These calculated values have been blurred a little, so none is exact

{"formula": "monoclinic hafnium dioxide", "case": "Nb–N defect pair (Nb_Hf–N_i)", "xc": "approximate HSE06", "remark": "Nb_Hf–N_i(-2) can rearrange into a lower defect; Nb_Hf–N_i can rearrange into a lower defect", "E(0/2-) - E_VBM [eV]": 3.65}
{"formula": "GaN (gallium(III) nitride)", "case": "C–Mg defect pair (CN–MgGa)", "xc": "approximate HSE06", "E(-/2-) - E_VBM [eV]": 1.93}
{"formula": "C (carbon)", "sg": "Fd-3m, no. 227", "case": "Be–Sn defect pair (BeC–SnC)", "xc": "approximate HSE06", "E(+/0) - E_VBM [eV]": 1.19}
{"formula": "HfSiO4 (hafnium orthosilicate)", "sg": "I4_1/amd, no. 141", "case": "P–H defect pair (P_Si–H_i)", "xc": "approximate HSE06", "remark": "some electrons of P_Si–H_i(-4) may be the host's own; the host may rearrange around P_Si–H_i(-6); some electrons of P_Si–H_i(-6) may be the host's own; P_Si–H_i(-6) may not be converged", "E(4-/6-) - E_VBM [eV]": 6.67}
{"formula": "corundum (aluminium oxide)", "case": "Ge–Zn defect pair (GeAl–ZnAl)", "xc": "approximate HSE06", "E(0/2-) - E_VBM [eV]": 5.99}
{"formula": "4H-carborundum", "sg": "P6_3mc, no. 186", "case": "Cl–vacancy defect pair (ClC–VSi)", "xc": "approximate HSE06", "E(2+/+) - E_VBM [eV]": 1.05}
{"formula": "AlN (aluminium nitride)", "case": "S–S defect pair (SN–SN)", "xc": "approximate HSE06", "remark": "at or just beyond a band edge in HSE06", "E(-/2-) - E_VBM [eV]": 6.49}
{"formula": "2H-tungsten disulphide", "case": "O–vacancy defect pair (OS–VW)", "xc": "approximate HSE06", "E(-/2-) - E_VBM [eV]": 1.28}
{"formula": "monoclinic zirconium oxide", "sg": "P2_1/c, no. 14", "case": "Cl–F defect pair (ClO–FO)", "xc": "approximate HSE06", "E(4+/2+) - E_VBM [eV]": 0.28}
{"formula": "GaAs (gallium(III) arsenide)", "case": "Sn–vacancy defect pair (SnGa–VGa)", "xc": "approximate HSE06", "remark": "Sn_Ga–v_Ga can rearrange into a lower defect", "E(-/2-) - E_VBM [eV]": 0.36}